Learned estimates of DFT results for materials that may not exist (not calculations).

[ML-r2SCAN+rVV10 with HSE06 band edges] Pt (111)/Bi2Te3 monolayer (remark: this method failed a lab check): Schottky barrier Φn = -0.46 eV
[ML-r2SCAN+rVV10 with HSE06 band edges] RhTe2/ZrS2 monolayer (remark: this method failed a lab check): Schottky barrier Φn = 0.31 eV
[ML-r2SCAN+rVV10 with HSE06 band edges] Rh (111)/ZrNCl monolayer (remark: this method failed a lab check): Schottky barrier Φn = 0.25 eV
[ML-r2SCAN+rVV10 with HSE06 band edges] Cu (100)/ZrS3 monolayer (remark: this method failed a lab check): Schottky barrier Φn = 0.25 eV
[ML-r2SCAN+rVV10 with HSE06 band edges] IrO2 (110)/MoS2 monolayer (remark: this method failed a lab check): Schottky barrier Φn = 1.25 eV
[ML-r2SCAN+rVV10 with HSE06 band edges] Td-MoTe2/TiS3 monolayer (remark: this method failed a lab check): Schottky barrier Φn = 0.35 eV
[ML-r2SCAN+rVV10 with HSE06 band edges] Ir (110)/MoSi2N4 monolayer (remark: this method failed a lab check): Schottky barrier Φn = 0.28 eV
[ML-r2SCAN+rVV10 with HSE06 band edges] MoSi2 (110)/α-In2Se3 monolayer (tetrahedral In down) (remark: this method failed a lab check): Schottky barrier Φn = 0.15 eV